{"formula": "trigonal Rb3TlW2S8", "sg": "P-3m1, No. 164", "xc": "ML-r2SCAN+rVV10", "predicted E_g (direct) [eV]": 2.16}
{"formula": "orthorhombic BaFe2O3(TeO3)", "sg": "P212121, No. 19", "xc": "ML-r²SCAN", "average volume per atom [A^3/atom]": 14.9}
{"formula": "K2MnHf2Se6", "sg": "C2/m", "xc": "ML-r2SCAN+rVV10", "net magnetic moment μ [μB per atom]": 0.000}
{"formula": "orthorhombic HfTe5(010) on cubic ZnS(111)A", "xc": "ML-r2SCAN+rVV10", "smallest cross-interface atomic separation [angstrom]": 2.90}
{"formula": "scheelite-type sodium bismuth tungstate", "sg": "I-4, No. 82", "xc": "ML-r2SCAN shifted to the HSE06 gap + SOC", "maximum theoretical PV efficiency for a 0.5-micrometer-thick absorber (direct absorption only) [%]": 0.1}
{"formula": "trigonal ordered Rb1.5Na0.5TlH3", "sg": "P-3m1, No. 164", "xc": "ML-HSE06", "predicted E_g (direct) [eV]": 2.63}
{"formula": "rhombohedral CsW(NH3)6(ClO4)2Cl2", "sg": "R-3, No. 148", "xc": "ML-r2SCAN+U+rVV10 shifted to the HSE06 gap", "linear absorption coefficient (direct transitions, 589 nm) [per μm]": 0.0}
{"formula": "BaNd2In2O7", "sg": "P42/mnm", "case": "Nd vacancy, in the growth that favours it most", "xc": "ML-r2SCAN with HSE06 band edges", "remark": "further charges may be stable", "defect formation energy of the -1 charge state for E_F at the valence band edge [eV]": 5.91}
{"formula": "rhombohedral Li2MgSnCl6", "sg": "R3, No. 146", "xc": "ML-r²SCAN", "energy offset between the first and second valence bands [eV]": 1.309}
{"formula": "monoclinic lithium tetrafluoroaluminate", "sg": "P21/c, No. 14", "xc": "ML-r2SCAN shifted to the HSE06 gap", "birefringence at 589 nm": 0.0104}
{"formula": "Y5InZn4", "sg": "P4/mmm", "xc": "ML-r²SCAN", "θ_Debye [K]": 294}
{"formula": "Zr9Zn6In3Au", "sg": "Cm", "xc": "ML-r²SCAN", "A_U": 1.31}